Machine-learning estimates, not calculations

Task: estimate the ML-HSE06 result for the P_Si substitutional defect next to one Zr atom in place of a host Si atom in HfSiO4 (space group I41/amd).
Answer: binding energy of the +1 complex 0.11 eV

Q: What does surrogate HSE06 give for N at a S site beside an Al atom occupying a Mo site in 2H-MoS2?
A: The energy lowering upon pairing, Al_Mo(-1) + N_S(0) + h⁺ → Al_Mo–N_S(0) is 0.43 eV.

Task: estimate the ML-predicted HSE06 result for Lu on Hf's site next to Mn on Hf's site in baddeleyite-type HfO2.
Answer: binding energy (attraction positive) for Lu_Hf(-1) + Mn_Hf(-2) → Lu_Hf–Mn_Hf(-3) -0.36 eV

Task: estimate the ML-HSE06 result for Pt on C's site next to S on Si's site in 3C-SiC.
Answer: complex binding energy for total charge -1 2.95 eV

Q: What does ML-HSE06 give for substitutional C on the P site and Mn on the In sublattice side by side in zinc-blende InP?
A: The defect-pair binding energy for C_P(-1) + Mn_In(+1) → C_P–Mn_In(0) is 0.47 eV.

Q: What does estimated HSE06 give for the Ba_Ga-Zr_Ga pair in wurtzite GaN?
A: The binding energy (positive if they attract) (Ba_Ga(+1) + Zr_Ga(+1) → Ba_Ga–Zr_Ga(+2)) is -0.1 eV.

Q: What does ML-estimated HSE06 give for Re on Ga's site next to Te on As's site in zinc-blende GaAs?
A: The binding energy with pair and constituents neutral is 0.73 eV.

Q: What does ML-HSE06 give for a nearest-neighbor pair of an extra, interstitial C atom and substitutional Zn on the Ge sublattice in germanium?
A: The binding energy, neutral complex from neutral partners is 1.55 eV.

Task: estimate the surrogate HSE06 result for substitutional Cl on the O sublattice next to a Zn interstitial in wurtzite ZnO.
Answer: complex binding energy with E_F at the valence band's top -1.07 eV

Q: What does ML-predicted HSE06 give for Sn at a site normally held by Si immediately neighbouring the H interstitial in β-Si3N4?
A: The complex binding energy for total charge +1 is 0.1 eV.

Task: estimate the ML-predicted HSE06 result for one La atom in place of a host Al atom and As at a site normally held by O side by side in sapphire (Al2O3).
Answer: defect-pair binding energy for As_O(+1) + La_Al(0) → As_O–La_Al(+1) 1.04 eV

Q: What does ML-predicted HSE06 give for Si at a site normally held by Sb adjacent to interstitial K in zinc-blende GaSb?
A: The energy lowering upon pairing, Si_Sb(-1) + K_i(+1) → Si_Sb–K_i(0) is 0.28 eV.